Q: What does ML-r²SCAN on a learned potential's paths give for O diffusion via vacancies in orthorhombic CsPtO$_2$ in Cmcm, no. 63 (ion charge: -2, path: the easiest)?
A: The migration barrier is 1.22 eV.

Task: estimate the ML-PBEsol result for the (11-21) surface of hexagonal Mg$_3$Ti$_2$Al$_{19}$ in P-62m, no. 189.
Answer: work function φ 4.08 eV